Wherever a method is named below, the value is a machine-learned estimate of what it would give, not a calculation or measurement. Some random noise has been added.

The ML-DFT-r2SCAN functional places the work of separation (relaxed separated slabs minus the joined interface, per unit area, with the impurity on its preferred side) for an interface holding a sheet density of 4.0e14 chlorine atoms per cm² between Au(001) and rutile-structured GeO2(100) (remark: not checked against measurements) at 0.0 J m⁻².
The value we adopt for the ML-r2SCAN+rVV10 relaxed work of separation (cost per unit area of detaching the film, with the impurity on the more favourable face) of corundum-structured In2O3(11-20) coated with Pd(111), with a sheet density of 4.4e14 carbon atoms per cm² at the boundary (remark: this method failed a lab check: a work of adhesion's change between two substrates) is 1.68 J m⁻².
Density functional theory with ML-r2SCAN+rVV10 puts the work of separation after relaxation for the Au(001)/Li2O(110) junction incorporating 5.7 atoms of fluorine per square nanometre (remark: this method failed a lab check: a work of adhesion's change between two substrates) at 1.2 J m⁻².
At the ML-DFT-r2SCAN level, the work of separation after relaxation for Rh(111) bonded to baddeleyite-structured HfO2(001) with chlorine at 12.6 atoms per nm² in between (remark: not checked against measurements) is 0.5 J m⁻².
We report the ML-r2SCAN+rVV10 interfacial work of separation for Pb(111)/V-ended V2AlC(0001) with 1.1e15 nitrogen atoms per square centimetre between film and substrate (remark: this method has passed no lab check, and failed one on pairs that react) as 1.21 J m⁻².
Density functional theory with ML-r2SCAN+rVV10 puts the work of separation for the Li(110)/TaN-ended Ta2N(-12-11) interface after the addition of chlorine at a dose of 3.9e14 cm^-2 (remark: this method has passed no lab check, and failed one on pairs that react) at 1.89 J m⁻².
ML-DFT-r2SCAN predicts the film-substrate work of separation (including relaxation, with the impurity remaining on the surface where it is more stable) for an interface holding a sheet density of 1.1e15 magnesium atoms per cm² between Rh(111) and LaAlO3(10-10) (remark: not checked against measurements) to be 0.9 J m⁻².
The ML-DFT-r2SCAN prediction for the work of separation of a layer of Nb(110) on a substrate of YF3(010) with fluorine impurities at 8.4e14 cm⁻² sandwiched between them (remark: not checked against measurements) is 0.3 J m⁻².
System: an overlayer of Mo(110) on La2SiO5(100) with 11.4 atoms of zirconium per square nanometre at the buried interface (remark: this method failed a lab check: a work of adhesion's change between two substrates); functional: ML-r2SCAN+rVV10; work of separation after relaxation: about 1.6 J m⁻².
Entry for the Ag(001)/polar orthorhombic hafnia-structured ZrO2(100) stack with silicon at an areal density of 3.9 nm^-2 between the layers (remark: not checked against measurements): ML-DFT-r2SCAN relaxed separation energy per unit area = 0.56 J m⁻².
In the ML-DFT-r2SCAN description of Co(0001) on rutile-structured TiO2(101) with 4.0 atoms of boron per square nanometre between them (remark: not checked against measurements), the work of separation (relaxed, with the impurity staying on whichever surface gives the lower energy) is 1.5 J m⁻².
